# Output of a DFT surrogate for known or invented materials (not simulated directly)

| formula | symmetry | system | method | remark | result |
|---|---|---|---|---|---|
| Sc4CS3 | C2/m, No. 12 | - | ML-r2SCAN | - | bulk modulus B 112 GPa |
| film of Pt(111) on WC-terminated W2C(110) (ζ-Fe2N type) | - | - | ML-r2SCAN+rVV10 | this method failed a lab check | interface separation energy 4.64 J m⁻² |
| film of ZrS(001) on Ir(111) | - | - | ML-r2SCAN+rVV10 | this method failed a lab check | work of separation per unit area 2.52 J m⁻² |
| Ba3SrCa2Zn2 | P4/mmm, No. 123 | - | ML-r2SCAN | - | ωp 2.63 eV |
| amorphous 78.8SiO2–13.9B2O3–7.3P2O5 (mol%) | - | - | ML-r2SCAN+rVV10 | a learned potential made the glass | energy of formation ΔEf -2.78 eV per atom |
| amorphous In57Si18Zn13Ta12 oxide | - | - | ML-r2SCAN | a learned potential made the glass | static k value 14.1 |
| ZnS0.3125Te0.6875/In0.3125Al0.6875As on Si0.75Ge0.25(001) | - | - | ML-HSE06 + spin-orbit coupling | this method failed a lab check | VBO (first layer relative to the second layer) 0.18 eV |
| amorphous Ge0.8Si0.2O2 on SiGe | - | - | ML-r2SCAN with hybrid band edges | a learned potential made the glass; this method failed a lab check | conduction-edge offset (insulator minus the semiconductor) 1.34 eV |
| ML MoSSe (S side down) supported on Al(100) | - | - | ML-r2SCAN+rVV10 | - | energy per unit area to separate the interface into unrelaxed slabs 0.49 J m⁻² |
| CaLu2O4 | Pnma, No. 62 | Lu_Ca defect, optimal growth conditions for forming the defect | ML-r2SCAN with HSE06 band edges | further charges may be stable | E_form (EF at midgap) -0.92 eV |
| BaAg2Se2 | Pnma, No. 62 | (001) surface | ML-r2SCAN+rVV10 | - | surface formation energy 0.72 J m⁻² |
| amorphous 70.9B2O3–23.9MgO–5.1BaO (mol%) | - | - | ML-r2SCAN+rVV10 | a learned potential made the glass | energy of formation ΔEf -2.63 eV per atom |
| monolayer WSSe (S side down) on NiSi2(110) | - | - | ML-r2SCAN+rVV10 with HSE06 band edges | this method failed a lab check | Ec − EF at the interface 0.87 eV |
| amorphous 36BaO–36TiO2–28HfO2 (mol%) | - | - | ML-r2SCAN+rVV10 | a learned potential made the glass | ρ 5.79 g cm⁻³ |
| Sr6Li2NpAg2BiTe12 | C2/m, No. 12 | - | ML-r2SCAN | - | electron effective mass 2.33 m₀ |
| amorphous 45.4Sc2O3–22.7Ta2O5–31.9MgO (mol%) | - | - | an ML model of a learned potential | - | ρ 5.18 g cm⁻³ |
| two-layer V2PtSe7 slab | - | - | ML-r2SCAN+rVV10 | this method failed a lab check | separation energy per unit area 0.343 J m⁻² |
| YRh2Cu2 | I4/mmm | - | ML-PBEsol | - | estimated Eg 0.00 eV |
| CaSO4(100) grown on MgCl2(0001) | - | - | ML-r2SCAN+rVV10 with HSE06 band edges | - | VBO (film relative to the substrate) 0.24 eV |
| Na4ScNb2H14 | P-62m, No. 189 | - | ML-r2SCAN | - | ρ(300 K) 80 μΩ cm |
| Cu3ZnGa3 | R-3m | - | ML-r2SCAN | - | ωp 7.13 eV |
| MnSi on ZnTe(001) | - | - | ML-r2SCAN with HSE06 band edges | this method failed a lab check | Ec − EF at the interface 1.33 eV |
| amorphous Y85Fe15 at 2.068 g/cm³ | - | - | ML-r2SCAN+rVV10 | a learned potential made the glass | energy of formation ΔEf 0.19 eV per atom |
| Ca2Si | Fm-3m, No. 225 | (111) surface | ML-r2SCAN | - | ionization potential (IP) 2.75 eV |
| Rb4CuGe2Sb2O10 | P-1, No. 2 | - | ML-HSE06 | - | high-frequency dielectric constant 2.99 |
| HfCu6Fe5 | P4/mmm, No. 123 | - | ML-r2SCAN | - | ρ(300 K) 18.9 μΩ cm |
| amorphous W84B16 alloy | - | - | ML-r2SCAN | a learned potential made the glass | ρ 16.65 g cm⁻³ |
| monolayer PdSe2 on TiS2 | - | - | ML-r2SCAN+rVV10 | - | energy per unit area to separate the interface into unrelaxed slabs 0.28 J m⁻² |
| a-As13Ge16Si17S54 | - | - | ML-r2SCAN with HSE06's shift | a learned potential made the glass; this method failed a lab check | estimated Tauc gap 1.89 eV |
| film of NiAl(110) on NiGe(011) (MnP type) | - | - | ML-r2SCAN+rVV10 | this method failed a lab check | interface separation energy 2.36 J m⁻² |
| amorphous 80.6SiO2–14.7TiO2–4.7Al2O3 (mol%) | - | - | ML-r2SCAN+rVV10 | a learned potential made the glass | energy of formation ΔEf -3.02 eV per atom |
| Hf6RuSn2 | P-62m, No. 189 | - | ML-r2SCAN | - | ωp 3.69 eV |